Machine-learning estimates, not calculations

1. o-HfO2 (Pca2_1), substitutional rhenium on the hafnium site complexed with substitutional cadmium on the hafnium site: ML-estimated hybrid DFT (HSE06) E_bind (energy released on pairing) for Fermi energy at the conduction band edge -1.13 eV